Surrogate-model predictions

With surrogate r2SCAN+rVV10, we obtain for hexagonal PtSn(10-10)/monoclinic Ta2Se3(10-1) a work of separation of 0.7 J/m².
With surrogate r2SCAN+rVV10, we obtain for fluorite CaF2(111)/orthorhombic Ca3SiO(110) a work of separation of 0.6 J/m².
Calculations on cubic Pd13Te3(111)/tetragonal ZrH2(101) with surrogate r2SCAN+rVV10 yield a work of separation of 2.8 J/m².
Calculations on hexagonal YB2(10-11)/orthorhombic KO(110) with surrogate r2SCAN+rVV10 (remark: this method failed a lab check: work of separation) yield a work of separation of 2.4 J/m².
Calculations on trigonal Pr2O2S(01-11)/hexagonal MgTe(11-20) with surrogate r2SCAN+rVV10 yield a work of separation of 0.5 J/m².
Calculations on the interface between Zn(0001) and WSi2(101) with surrogate r2SCAN+rVV10 (remark: this method has passed no lab check, and failed one on pairs that react) yield a work of separation of 1.9 J/m².
With surrogate r2SCAN+rVV10, we obtain for P63/mmc V2AlC(0001) on Pnma BaCu2Se2(001) (remark: this method failed a lab check: work of separation) a work of separation of 3.2 J/m².
Calculations on α-Pa(101)/tetragonal AgTaF6(001) with surrogate r2SCAN+rVV10 (remark: this method failed a lab check: work of separation) yield a work of separation of 1.8 J/m².
Calculations on Cmcm BaPd(010) on Cmcm ZrSi2(021) with surrogate r2SCAN+rVV10 yield a work of separation of 1.4 J/m².
Calculations on orthorhombic Ba3P4(010)/tetragonal InGaP2(100) [zincblende (110)] with surrogate r2SCAN+rVV10 yield a work of separation of 1 J/m².
Calculations on rutile RuO2(110)/tetragonal MnF2(100) with surrogate r2SCAN+rVV10 (remark: this method failed a lab check: work of separation) yield a work of separation of 0.9 J/m².
With surrogate r2SCAN+rVV10, we obtain for MAX-phase Zr2InN(0001)/rhombohedral Ge4As2Te7(0001) (remark: this method failed a lab check: work of separation) a work of separation of 2.1 J/m².
With surrogate r2SCAN+rVV10, we obtain for rhombohedral SmSI(0001)/cubic BaF2(111) a work of separation of 0.3 J/m².
Calculations on hexagonal Nd(0001)/cubic Nb3Sn(100) with surrogate r2SCAN+rVV10 yield a work of separation of 2.8 J/m².
Calculations on orthorhombic CaAg(010)/tetragonal YB4(100) with surrogate r2SCAN+rVV10 yield a work of separation of 1.9 J/m².
Calculations on Pm-3n Nb3Sn(110) on Fm-3m VH2(111) with surrogate r2SCAN+rVV10 yield a work of separation of 3.3 J/m².